Surrogate-model predictions

estimated HSE06 predicts that Ba at a site normally held by Zr with Y on the Zr sublattice as its nearest neighbour in monoclinic ZrO2 (space group P21/c) (remark: shallow levels aren't counted) has a (0/-1) level measured from the valence band maximum of 0.82 eV.
ML-estimated HSE06 gives a single N interstitial in the first coordination shell of the Ba_Hf substitutional defect in monoclinic HfO2 (space group P21/c) (remark: shallow levels aren't counted) a position of the -1/-3 level above the VBM of 3.22 eV.
ML-estimated HSE06 predicts that Te on N's site next to a vacancy of Al in w-AlN (remark: shallow levels aren't counted) has a transition level above valence band (+2/+1) of 1.42 eV.